ML estimates for materials that may not exist (not first-principles results):

At the ML-HSE06 + spin-orbit coupling level, the interface of In0.125Ga0.875As0.5625P0.4375 with AlAs0.75Sb0.25 grown on AlAs0.5Sb0.5(001) (remark: this method failed a lab check) shows a barrier height for holes going from In0.125Ga0.875As0.5625P0.4375 to AlAs0.75Sb0.25 of 0.23 eV.
At the ML-HSE06 + spin-orbit coupling level, the interface of In0.625Al0.375As0.875Sb0.125 with InAs0.1875P0.8125 grown on GaSb(001) (remark: this method failed a lab check) shows a barrier height for holes going from In0.625Al0.375As0.875Sb0.125 to InAs0.1875P0.8125 of 0.20 eV.
According to ML-HSE06 + spin-orbit coupling, the interface of AlAs with In0.1875Ga0.8125As0.9375P0.0625 grown on In0.125Al0.875P(001) (remark: this method failed a lab check) has a barrier height for holes going from AlAs to In0.1875Ga0.8125As0.9375P0.0625 of -0.65 eV.
At the ML-HSE06 + spin-orbit coupling level, the interface of Si0.46875Ge0.53125 with Si grown on Si0.63Ge0.37(110) (remark: this method failed a lab check) shows a barrier height for holes going from Si0.46875Ge0.53125 to Si of 0.39 eV.
At the ML-HSE06 + spin-orbit coupling level, the interface of AlAs0.0625Sb0.9375 with InSb grown on In0.375Al0.625Sb(001) (remark: this method failed a lab check) shows a barrier height for holes going from AlAs0.0625Sb0.9375 to InSb of -0.52 eV.
At the ML-HSE06 + spin-orbit coupling level, the interface of Al0.375Ga0.625As0.4375P0.5625 with GaAs grown on GaP(110) (remark: this method failed a lab check) shows a barrier height for holes going from Al0.375Ga0.625As0.4375P0.5625 to GaAs of -0.62 eV.
At the ML-HSE06 + spin-orbit coupling level, InP/In0.875Ga0.125As0.8125Sb0.1875 on GaSb(110) (remark: this method failed a lab check) shows a barrier height for holes going from InP to In0.875Ga0.125As0.8125Sb0.1875 of -0.45 eV.
According to ML-HSE06 + spin-orbit coupling, Hg0.625Cd0.375S/In0.8125Al0.1875As0.9375P0.0625 on InP(001) (remark: this method failed a lab check) has a barrier height for holes going from Hg0.625Cd0.375S to In0.8125Al0.1875As0.9375P0.0625 of -0.72 eV.
At the ML-HSE06 + spin-orbit coupling level, In0.125Ga0.875As/In0.5625Al0.4375P on GaAs(110) (remark: this method failed a lab check) shows a barrier height for holes going from In0.125Ga0.875As to In0.5625Al0.4375P of 0.75 eV.
According to ML-HSE06 + spin-orbit coupling, MgS0.5Te0.5/GaSb on InP(001) (remark: this method failed a lab check) has a barrier height for holes going from MgS0.5Te0.5 to GaSb of -1.78 eV.
According to ML-HSE06 + spin-orbit coupling, the interface of GaAs0.75Sb0.25 with GaAs0.625P0.375 grown on GaAs(110) (remark: this method failed a lab check) has a barrier height for holes going from GaAs0.75Sb0.25 to GaAs0.625P0.375 of 0.52 eV.
According to ML-HSE06 + spin-orbit coupling, the interface of ZnO with In0.375Ga0.625N grown on ZnO(0001) (remark: this method failed a lab check) has a barrier height for holes going from ZnO to In0.375Ga0.625N of -0.28 eV.
At the ML-HSE06 + spin-orbit coupling level, the interface of In0.125Al0.25Ga0.625As with In0.25Al0.75As0.25Sb0.75 grown on GaAs0.4375P0.5625(001) (remark: this method failed a lab check) shows a barrier height for holes going from In0.125Al0.25Ga0.625As to In0.25Al0.75As0.25Sb0.75 of -0.82 eV.
At the ML-HSE06 + spin-orbit coupling level, the interface of Al0.0625Ga0.9375As0.1875Sb0.8125 with In0.4375Al0.5625As grown on InP(001) (remark: this method failed a lab check) shows a barrier height for holes going from Al0.0625Ga0.9375As0.1875Sb0.8125 to In0.4375Al0.5625As of 0.99 eV.
According to ML-HSE06 + spin-orbit coupling, GaAs0.875Sb0.125/Hg0.25Zn0.75S0.875Te0.125 on GaAs(001) (remark: this method failed a lab check) has a barrier height for holes going from GaAs0.875Sb0.125 to Hg0.25Zn0.75S0.875Te0.125 of 0.99 eV.
At the ML-HSE06 + spin-orbit coupling level, the interface of In0.875Al0.125P with AlSb grown on InP(001) (remark: this method failed a lab check) shows a barrier height for holes going from In0.875Al0.125P to AlSb of -0.94 eV.